These calculated values have been blurred a little, so none is exact

Compound  Space group  System  Method  Remark  (2+/1+) level relative to the valence band maximum [eV]
monoclinic HfO2  P21/c, monoclinic  Ba_Hf-F_O associate  approximate HSE  the host may rearrange around Ba_Hf–F_O(+2); a lower state of Ba_Hf–F_O(+2) may be missing; the host may rearrange around Ba_Hf–F_O(+1)  0.25